Output of a DFT surrogate for real and hypothetical materials (not calculations)

At the ML-r²SCAN level, YNiP2 (I-4m2) shows a plasma energy of 4.2 eV.
According to ML-r²SCAN, ordered MgIn0.5Al0.5 (R-3m) has a plasma energy of 8.6 eV.
According to ML-r²SCAN, Sr2Au7Ga2 (C2/m) has a plasma energy of 4.5 eV.
At the ML-r²SCAN level, Ca2Ni4N3 (Cmce) shows a plasma energy of 2.1 eV.
According to ML-r²SCAN, Ca2In2Ge3 (C2/m) has a plasma energy of 3.0 eV.
At the ML-r²SCAN level, Sc5RhGa4 (P4/mmm) shows a plasma energy of 3.4 eV.
According to ML-r²SCAN, KBa3Na2La3Ir3 (Amm2) has a plasma energy of 1.9 eV.
According to ML-r²SCAN, Nb6Ni6Zn (R-3m) has a plasma energy of 2.5 eV.
At the ML-r²SCAN level, Ti8HfAl2 (C2/m) shows a plasma energy of 1.6 eV.
At the ML-r²SCAN level, Zr3Ga5 (P21/c) shows a plasma energy of 2.8 eV.
According to ML-r²SCAN, Zr4C2BiSe (P-6m2) has a plasma energy of 4.0 eV.
At the ML-r²SCAN level, Dy3Ir4Ge13 (Pm-3n) shows a plasma energy of 2.2 eV.
According to ML-r²SCAN, Ho2Sc2Zn4Si4Bi (P-4m2) has a plasma energy of 3.7 eV.
According to ML-r²SCAN, Zn7Re3Si12W14 (P2/m) has a plasma energy of 2.4 eV.
According to ML-r²SCAN, CaSc3MnV2In2 (Cmc21) has a plasma energy of 1.7 eV.
At the ML-r²SCAN level, Y2Zr3Al7Cu3Rh7 (P-4) shows a plasma energy of 2.8 eV.